compound; theory; density [g/cm³]
a-Ge₃₅Se₅₁Te₁₄; an ML model of a learned potential; 4.4
a-As₂₀Se₅₃Si₁₁Te₁₆; an ML model of a learned potential; 4.1
a-Al₀.₅₁Si₀.₃₃Ta₀.₁₆O₁.₈₂₅; an ML model of a learned potential; 3.5
a-Si₀.₆₈Sr₀.₃₂OxNy (N/(N+O) = 0.12); an ML model of a learned potential; 3.2
a-Ge₁₇Sb₂₉Te₅₄; an ML model of a learned potential; 5.9
a-Ge₃₁Se₂₉Te₄₀; an ML model of a learned potential; 4.8
a-Si₀.₅₅Al₀.₄₅OxNy (N/(N+O) = 0.21); an ML model of a learned potential; 2.7
a-Si₀.₅₂Sc₀.₄₈O₁.₇₆; an ML model of a learned potential; 2.9